Learned estimates of DFT results for real and hypothetical materials (not first-principles results)

Calculations on AuGaZrO4 [#2] with ML-r²SCAN yield a static permittivity of 14. With ML-r2SCAN and HSE06, we obtain for trilithium vanadate (Li3VO4) [#13] a static permittivity of 24. Calculations on MgAg2Br8 [C2/m] with ML-r²SCAN yield a static permittivity of 8. Calculations on TiGe2O6 [#136] with ML-r2SCANh yield a static permittivity of 24. Calculations on Mg6ScInSe6S3 [#2] with ML-r2SCAN and r2SCAN+rVV10 yield a static permittivity of 19. With ML-r2SCAN+U, with HSE06's ε∞, we obtain for ordered La2Zr0.4Ti0.6O5 [#161] a static permittivity of 31. Calculations on Gd2PoS2 [#146] with ML-r2SCAN and r2SCAN+rVV10 yield a static permittivity of 17. With ML-r2SCANh, we obtain for ordered Mg3.5Cd0.5GeBi2P2 [#5] a static permittivity of 17. Calculations on HfGe2O6 [#15] with ML-r²SCAN yield a static permittivity of 9. Calculations on Bi2GeO5 [#15] with ML-r²SCAN yield a static permittivity of 35. Calculations on K2VBr6 [#12] with ML-r2SCAN+U and HSE06 yield a static permittivity of 12. Calculations on VFe2Sb2RuO12 [P42/mnm] with ML-r2SCAN+U and HSE06 yield a static permittivity of 21. Calculations on K3GaSb2 [#12] with ML-r2SCAN and r2SCAN+rVV10 yield a static permittivity of 10. With ML-r2SCANh, we obtain for Zn3Ga2HgTe6S [#1] a static permittivity of 12. Calculations on Ag2HgSnSeS3 [Cm] with ML-r2SCAN and r2SCAN+rVV10 yield a static permittivity of 14. With ML-r²SCAN, we obtain for KTlRe2Te8 [#31] a static permittivity of 19.